Neural-network predictions for real and hypothetical materials (not calculations):

crystal, symmetry, functional, E_f [eV/atom]
Ho2MoC2, P42/mnm, ML-DFT (r2SCAN), -0.48
MgCu2Al, Imm2, ML-DFT (r2SCAN), -0.14
radium nickel oxide Ra₃NiO₂, Cc, ML-r2SCAN+U+rVV10, -1.59
bismuth niobium oxide Bi₅Nb₂O₁₂, C2/m, ML-DFT (r2SCAN), -1.80
Nb-V-Mn compound NbV₂Mn₃, P4/mmm, ML-DFT (r2SCAN), -0.13
copper manganese sulfide CuMnS₂, P4̄m2, ML-DFT (r2SCAN), -0.69
Ag₂CdSiSe₄, I4̄2m, ML-r2SCAN+rVV10, -0.41
EuSi₂Pt₃, P31m, ML-DFT (r2SCAN), -0.98